{"formula": "R3m RbIO₃ (112̄0) deposited on Fm3̄m LiBr (110), coincidence cell 3", "xc": "ML-r2SCAN+rVV10", "remark": "this method failed a lab check", "ideal work of separation (W_sep) [J m-2]": 0.4}
{"formula": "Fm3̄m MgO (100) deposited on Fm3̄m NaCl (100)", "xc": "ML-r2SCAN+rVV10", "remark": "this method failed a lab check", "ideal work of separation (W_sep) [J m-2]": 0.3}
{"formula": "Ia-3 Dy2O3(110) on Pm-3m BaSnO3(100), fit 3", "xc": "ML-r2SCAN+rVV10", "remark": "this method failed a lab check", "ideal work of separation (W_sep) [J m-2]": 2.2}
{"formula": "P21/c MoO2(010) on R-3m Sb(0001)", "xc": "ML-r2SCAN+rVV10", "remark": "this method failed a lab check", "ideal work of separation (W_sep) [J m-2]": 0.3}